Surrogate-model predictions

A complex of a single Li atom replacing Al and the F-on-O substitution at nearest-neighbour separation in α-Al2O3 was studied in ML-estimated HSE06, where its energy released by the reaction F_O(+1) + Li_Al(-1) → F_O–Li_Al(0) equals 1.18 eV. Fe on the Mo sublattice directly beside the Na-on-Mo substitution in 2H-MoS2 (P63/mmc) was studied in surrogate HSE06, where its fixed-charge binding energy (q = -1) equals 0.27 eV. Within ML-estimated HSE06, substitutional Hf on the Ga site and As occupying one Ga site on neighbouring sites in beta-Ga2O3 (C2/m) is found to have a E_B (neutral) of 0.19 eV. Within surrogate HSE06, N at an O site paired with Na in place of one Si atom in zircon-type HfSiO4 is found to have a binding energy of the -2 complex of 1.47 eV. Within ML-predicted HSE06, substitutional W on the Zr sublattice beside Ge on the Zr site in monoclinic ZrO2 is found to have an energy gain upon Ge_Zr(+1) + W_Zr(+2) → Ge_Zr–W_Zr(+3) of 0.04 eV. Within estimated HSE06, one Y atom in place of a host Ga atom paired with an interstitial Fe atom at nearest-neighbour distance in wurtzite GaN is found to have a binding energy (positive if they attract) (Fermi level at the conduction band's bottom) of 0.29 eV. Within surrogate HSE06, C on O's site next to Re on Hf's site in monoclinic HfO2 is found to have a binding energy (positive if they attract) (C_O(+4) + Re_Hf(+2) → C_O–Re_Hf(+6)) of -1.08 eV. Sn on Si's site next to interstitial Cu in 4H-SiC was studied in ML-estimated HSE06, where its binding energy when E_F lies at the conduction band's bottom equals 0.18 eV. Within ML-estimated HSE06, Al on the W sublattice as a nearest neighbour of N at an interstitial site in 2H-WS2 (P63/mmc) is found to have a pair binding energy (Al_W(-2) + N_i(0) → Al_W–N_i(-2)) of 1.48 eV. Within ML-estimated HSE06, Ge on Ce's site next to interstitial Co in fluorite CeO2 is found to have a pair binding energy at total charge -2 of 1 eV. Within ML-estimated HSE06, interstitial Na next to one S atom in place of a host Si atom in diamond cubic Si (Fd-3m) is found to have a binding energy evaluated at the valence band's top of -0.68 eV. A complex of barium at a zirconium site and a copper atom occupying a zirconium site in HfZrO4 (Pc) (an ordered alloy) was studied in estimated HSE06, where its neutral complex dissociation energy equals 1.63 eV.